crystal & symmetry & system & theory & valence band maximum below the vacuum level [eV] \\
\hline
Ba₂RaGa₁₂O₂₁ & Pmm2 & (011) surface & ML-DFT (r2SCAN) & 5.74 \\
Ca₂TeO & Pna2₁ & (210) surface & ML-r²SCAN+rVV10 & 4.43 \\
strontium manganese trioxide (SrMnO₃) & Pnma & (011) surface & ML-DFT (r2SCAN) & 4.79 \\
dipotassium selenide (K₂Se) & P1 & (121) surface & ML-DFT (r2SCAN) & 3.22 \\
NaMgP & P4/nmm & (110) surface & ML-DFT (r2SCAN) & 3.67 \\
Cu11V6O26 & P-1 & (11-1) surface & ML-r²SCAN+U & 6.92 \\
MgMnH₄ & I4₁/amd & (100) surface & ML-r²SCAN+rVV10 & 4.38 \\
Be₂PoTe & P3m1 & (112̄0) surface & ML-r²SCAN+rVV10 & 5.15 \\
Cd₃MgO₄ & Cmmm & (021) surface & ML-DFT (r2SCAN) & 4.95 \\
TcIBr3 & Immm & (011) surface & ML-r²SCAN+rVV10 & 6.41 \\
Li₆Nb₃Cl₁₃ & Fm3̄m & (100) surface & ML-DFT (r2SCAN) & 5.18 \\
K4BN2Cl & P-1 & (010) surface & ML-DFT (r2SCAN) & 1.94 \\